Estimated by a model fitted to DFT

Pm-3m SrTl(100) on P63/mmc Ti2InN(0001)
functional: surrogate r²SCAN+rVV10
work of interfacial separation: 2.7 J/m2